Provenance: each value below was estimated by a machine-learned model emulating the named method, and none was calculated or measured. Some random noise has been added.

ML-predicted HSE puts the binding energy (positive if they attract) (between neutral defects) for interstitial Ta paired with interstitial W in zinc-blende Si0.5Ge0.5 (F-43m, no. 216, chemically ordered alloy) at 0.44 eV.
[ML-predicted HSE] The interstitial-to-cluster binding energy for the Ru_i defect trapped by a vacant site bordered by three Si in substitutional positions in diamond-cubic Ge (Fd$\bar{3}$m, cubic) (remark: all defects neutral) is about 5.0 eV.
Evaluating the E_bind for neutral pair from neutral constituents (> 0 is attractive) for an aluminum–sodium defect pair (Al_i–Na_Ge) in diamond-cubic Ge with ML-predicted HSE gives 4.3 eV.
Note that the ML-predicted HSE capture energy (drop in energy on adding one neutral interstitial to the neutral cluster) for the dopant-decorated vacancy BV in diamond cubic Si (Fd-3m) with the Ta_i defect attached is about 3.9 eV.
The ML-predicted HSE complex binding energy (neutral pair from neutral constituents, isolated defects minus complex) for Ga on Ge's site next to H on Si's site in zinc-blende SiGe (F-43m, an ordered alloy) is about 0.7 eV.
Next is the TeMg3V complex in diamond-cubic Ge (Fd-3m), where ML-predicted HSE puts the total association energy (energy released when the vacancy and all dopants come together, all species neutral) at 5.35 eV.
ML-predicted HSE trapping energy (energy released when the neutral cluster binds one more neutral interstitial) for an extra titanium atom between lattice sites bound to the S3V cluster in Si (elemental silicon): 2.0 eV.
Question: For the defect in diamond-cubic Ge (Fd-3m) made by adding a single sodium interstitial to the Sn3V cluster, what is the interstitial trapping energy (energy before capture minus energy after, neutral charge states throughout) in ML-predicted HSE? Answer: 1.17 eV.
Next is a complex of an In-on-Si substitution and an interstitial H atom in zinc blende Si0.5Ge0.5 (modeled as an ordered alloy), where ML-predicted HSE puts the E_b (neutral defects, positive if bound) at 1.2 eV.
This section concerns substitutional molybdenum complexed with substitutional chlorine in diamond-cubic germanium (Fd3̄m), whose complex binding energy (neutral defects, isolated defects minus complex) in ML-predicted HSE is 2.0 eV.
For the neutral-interstitial binding energy of diamond cubic Si (Fd-3m) containing interstitial niobium attached to a vacancy decorated with three Sb on adjacent substitutional sites, ML-predicted HSE yields about 2.02 eV.
